Surrogate-model predictions.

With ML-r²SCAN shifted to the HSE06 gap, we obtain for trigonal HfPaScO₆ (#163) an estimated onset–gap separation (E_onset − E_gap) of 0.20 eV.
With ML-r²SCAN+U shifted to the HSE06 gap, we obtain for Rb2MgCoF6 (P4/mmm) an estimated onset–gap separation (E_onset − E_gap) of 1.81 eV.
Calculations on monoclinic Si₂In₃PaTe₆ (#12) with ML-r²SCAN shifted to the HSE06 gap+SOC yield an estimated onset–gap separation (E_onset − E_gap) of 0.32 eV.
Calculations on trigonal ZnDy₃La₃Ge₂S₁₄ (#143) with ML-r²SCAN shifted to the HSE06 gap (remark: 4f levels left out) yield an estimated onset–gap separation (E_onset − E_gap) of 0.32 eV.
Calculations on orthorhombic Mg₃Hg₃O₁₀B₂ (#64) with ML-r²SCAN+U shifted to the HSE06 gap yield an estimated onset–gap separation (E_onset − E_gap) of 0.31 eV.
Calculations on monoclinic Be₂AcSmO₅ (#5) with ML-r²SCAN shifted to the HSE06 gap (remark: 4f levels left out) yield an estimated onset–gap separation (E_onset − E_gap) of 0.52 eV.
Calculations on CaMnS3 (P-1) with ML-r²SCAN+U shifted to the HSE06 gap yield an estimated onset–gap separation (E_onset − E_gap) of 0.16 eV.
With ML-r²SCAN shifted to the HSE06 gap, we obtain for hexagonal CrHgY₃S₇ (#173) an estimated onset–gap separation (E_onset − E_gap) of 0.16 eV.
With ML-r²SCAN+rVV10 shifted to the HSE06 gap, we obtain for monoclinic Be₈H₁₇BrN₂ (#4) an estimated onset–gap separation (E_onset − E_gap) of 0.21 eV.
Calculations on triclinic Bi₂Fe₂Ca₂Te₂O₅ (#2) with ML-r²SCAN shifted to the HSE06 gap yield an estimated onset–gap separation (E_onset − E_gap) of 0.30 eV.
Calculations on Ba6Li3Ce2AgS12 (C2/m) with ML-r²SCAN shifted to the HSE06 gap yield an estimated onset–gap separation (E_onset − E_gap) of 0.15 eV.
With ML-r²SCAN+rVV10 shifted to the HSE06 gap, we obtain for monoclinic C₂H₁₀F₇N₂Ta (#15) an estimated onset–gap separation (E_onset − E_gap) of 0.06 eV.
Calculations on monoclinic Fe₉LiNa₇K₈Br₃₆ (#4) with ML-r²SCAN+U+rVV10 shifted to the HSE06 gap yield an estimated onset–gap separation (E_onset − E_gap) of 0.23 eV.
Calculations on tetragonal Cs₅FCl₄ (#87) with ML-r²SCAN+rVV10 shifted to the HSE06 gap yield an estimated onset–gap separation (E_onset − E_gap) of 0.10 eV.
With ML-r²SCAN shifted to the HSE06 gap, we obtain for tetragonal BeCaAsF (#129) an estimated onset–gap separation (E_onset − E_gap) of 0.96 eV.
Calculations on orthorhombic Zn₂Ti₄CaBaO₁₂ (#19) with ML-r²SCAN shifted to the HSE06 gap yield an estimated onset–gap separation (E_onset − E_gap) of 0.18 eV.
Calculations on monoclinic Co₃Yb₂O₈ (#5) with ML-r²SCAN+U shifted to the HSE06 gap yield an estimated onset–gap separation (E_onset − E_gap) of 0.03 eV.
With ML-r²SCAN+rVV10 shifted to the HSE06 gap, we obtain for monoclinic Cd₂EuI₆ (#12) an estimated onset–gap separation (E_onset − E_gap) of 0.31 eV.
Calculations on orthorhombic NpY₂Ba₃O₉ (#19) with ML-r²SCAN shifted to the HSE06 gap yield an estimated onset–gap separation (E_onset − E_gap) of 0.78 eV.
With ML-r²SCAN shifted to the HSE06 gap, we obtain for trigonal TmLi₃As₂ (#164) (remark: 4f levels left out) an estimated onset–gap separation (E_onset − E_gap) of 1.26 eV.
Calculations on orthorhombic calcium magnesium oxide (#33) with ML-r²SCAN shifted to the HSE06 gap yield an estimated onset–gap separation (E_onset − E_gap) of 0.15 eV.
With ML-r²SCAN shifted to the HSE06 gap, we obtain for rhombohedral C₃₀H₄₁KO₆Si (#160) an estimated onset–gap separation (E_onset − E_gap) of 0.03 eV.
Calculations on orthorhombic MnGdTlSe₃ (#63) with ML-r²SCAN+rVV10 shifted to the HSE06 gap yield an estimated onset–gap separation (E_onset − E_gap) of 0.19 eV.
Calculations on CsLi2SbMo2O7 (C2/m) with ML-r²SCAN shifted to the HSE06 gap yield an estimated onset–gap separation (E_onset − E_gap) of 0.20 eV.